Estimates from a network trained on simulations for possibly hypothetical materials (not first-principles results):

- amorphous IZO (In:Zn = 61:39): ML-r2SCAN meta-GGA (remark: a learned potential made the glass) static dielectric constant 15.0
- gallium (I4/mmm), dilute Sb dopant: ML-r2SCAN meta-GGA heat of solution from its element 0.78 eV
- CdZn4Te4Se (Imm2), Li on Zn's site: ML-r²SCAN+rVV10 with HSE06 band edges (remark: further charges may be stable) transition level above valence band (0/-1) 0.03 eV
- Na3LiTa6As2O20 (C2/m): ML-r²SCAN+U mean electron mass 1.51 electron masses